AlN(000-1) covered by ScGe
functional: ML-r2SCAN
interfacial energy: 1.81 J/m²

ML InSe/Zn(10-10) interface
functional: ML-r2SCAN+rVV10
work of separation without relaxation: 0.33 J/m²

NbSeS (R3m)
functional: ML-r2SCAN+rVV10
predicted electronic band gap: 0.00 eV

amorphous zinc aluminum tungsten oxide (Zn0.66Al0.21W0.13O1.365)
functional: ML-r2SCAN+rVV10
remark: a learned potential made the glass
density (d): 5.43 g/cm3

neptunium titanium cobalt oxide (NpTi4CoO8) (P-1)
functional: ML-HSE06
E_form: -2.92 eV atom⁻¹

CaTi9Zn4GaNi12Pt3 (P2_1/m)
functional: ML-r2SCAN
free-carrier plasma frequency: 2.11 eV

Mo-Co-B metallic glass (40 at.% Co and 19 at.% B, balance Mo)
functional: ML-r2SCAN
remark: a learned potential made the glass
density (d): 9.14 g/cm3

Be on O-terminated diamond(110)
functional: ML-r2SCAN
interfacial energy: -4.43 J/m²